Estimated by a model fitted to DFT

Task: estimate the surrogate HSE06 hybrid DFT result for N_i-Sb_Si in α-quartz silica (space group P3221).
Answer: binding energy of the complex ((Sb_Si-N_i)^{•••} formed from Sb_Si^{•} + N_i^{••}, energy released on pairing) -1.97 eV

Task: estimate the ML-predicted HSE06 hybrid DFT result for Ag on Zn's site next to interstitial F in wurtzite ZnO (space group P63mc).
Answer: binding energy of the complex ((Ag_Zn-F_i)^{•} formed from Ag_Zn^{×} + F_i^{•}, energy released on pairing) 0.51 eV

Task: estimate the ML-HSE06 hybrid DFT result for Sn_Ga-As_O in monoclinic InGaZnO4 (IGZO) (space group P2/m) (ordered alloy structure).
Answer: binding energy of the complex (neutral pair from neutral constituents, energy released on pairing) 1.46 eV

Q: What does ML-estimated HSE06 hybrid DFT give for Sc_Ca-Re_Ca in cubic CaF2 (calcium fluoride) (space group Fm-3m)?
A: The binding energy of the complex ((Re_Ca-Sc_Ca)^{••••} formed from Re_Ca^{•••} + Sc_Ca^{•}, energy released on pairing) is -0.86 eV.

Q: What does ML-predicted HSE06 hybrid DFT give for Si_S-K_Mo in 2H-molybdenum disulfide (space group P63/mmc)?
A: The binding energy of the complex ((K_Mo-Si_S)′′ formed from K_Mo′ + Si_S′, energy released on pairing) is 0.95 eV.

Task: estimate the ML-estimated HSE06 hybrid DFT result for P_Se-Mg_W in 2H-tungsten diselenide.
Answer: binding energy of the complex ((Mg_W-P_Se)′ formed from Mg_W^{×} + P_Se′, energy released on pairing) 0.6 eV

Task: estimate the ML-HSE06 hybrid DFT result for Ca_Zr-As_Zr in m-zirconia.
Answer: binding energy of the complex (neutral pair from neutral constituents, energy released on pairing) 2.63 eV

Task: estimate the estimated HSE06 hybrid DFT result for Mg_In-Ag_In in InP (indium phosphide).
Answer: binding energy of the complex ((Ag_In-Mg_In)^{×} formed from Ag_In^{×} + Mg_In′ + h⁺, energy released on pairing) 0.24 eV